# Estimates from a network trained on simulations for real and hypothetical materials (not first-principles results)

- interface of GaAs₀.₇₅Sb₀.₂₅ with In₀.₁₂₅Al₀.₈₁₂₅Ga₀.₀₆₂₅As, (001) orientation, at the in-plane lattice constant of InP: ML-HSE06 + SOC (remark: this method failed a lab check) hole barrier from the first layer into the second 0.6 eV
- interface of AlSb with AlAs₀.₃₁₂₅Sb₀.₆₈₇₅, (001) orientation, at the in-plane lattice constant of InP: ML-HSE06 + SOC (remark: this method failed a lab check) hole barrier from the first layer into the second 0.3 eV